Surrogate-model predictions

NbTe₂(20-1) [C2/m]/SiTe₂(0001) [P-3m1] / ML-estimated r2SCAN+rVV10 / interface separation energy 0.38 J/m2
Au(001) in contact with NiGe(210) (MnP structure) / ML-estimated r2SCAN+rVV10 (remark: this method has passed no lab check, and failed one on pairs that react) / work of interfacial separation per unit area 2.21 J/m2
I-42m Cu2CdSnS4(001) on Pm-3m BaSnO3(100) / ML-estimated r2SCAN+rVV10 / interface separation energy 0.79 J/m2
Ca₂Sn(001) [Pnma]/PbTiO₃(100) [P4mm] / ML-estimated r2SCAN+rVV10 / interface separation energy 1.93 J/m2